Surrogate-model predictions

compound, method, remark, W_sep [J m⁻²]
F-43m BN(110)/Ibam Ba2ZnSb2(110) stack, ML-r²SCAN+rVV10, -, 0.49
I4_1md TaP(001)/I4/mcm Mo5Ge3(100) stack, ML-r²SCAN+rVV10, -, 3.56
Im-3m Ta(100)/P4/mbm V3B2(100) stack, ML-r²SCAN+rVV10, -, 5.26
P63/mmc Ti(10-11) on Pm-3m MgPd(111), ML-r²SCAN+rVV10, -, 3.58
Cmcm ScGe(001)/Ibam SiSe2(100) stack, ML-r²SCAN+rVV10, this method failed a lab check: work of separation, 0.39
P6_3/mmc Re(0001)/I4/m Ba2CaWO6(101) stack, ML-r²SCAN+rVV10, this method failed a lab check: work of separation, 0.67
Pbcn Mo2C(010)/P6_3/mmc NbSe2(0001) stack, ML-r²SCAN+rVV10, -, 2.06
Fd-3m ZrW2(110)/Fd-3m PrPt2(110) stack, ML-r²SCAN+rVV10, -, 4.99
Pm-3n V3Si(110) on Pm-3m TbMg(111), ML-r²SCAN+rVV10, -, 3.05
Cd(0001) on TiSi(110) (FeB structure), ML-r²SCAN+rVV10, "this method has passed no lab check, and failed one on pairs that react", 1.43
F-43m ZnTe(110)/P2_1/c ZrO2(11-1) stack, ML-r²SCAN+rVV10, -, 0.52
P63/mmc Re(10-11) on P63/mcm Y5Ge3(10-10), ML-r²SCAN+rVV10, -, 3.93
Sb(0001)/YF3(001), ML-r²SCAN+rVV10, this method failed a lab check: a work of adhesion's change between two substrates, 0.29
Pm-3m CoGa(110)/Fm-3m K2Te(110) stack, ML-r²SCAN+rVV10, this method failed a lab check: work of separation, 0.7
P6_3/mcm Zr5Al3C(10-10)/Fm-3m NaCl(100) stack, ML-r²SCAN+rVV10, this method failed a lab check: work of separation, 0.38
Pmmn TaNi3(001)/Fm-3m Mg2Si(110) stack, ML-r²SCAN+rVV10, this method failed a lab check: work of separation, 2.95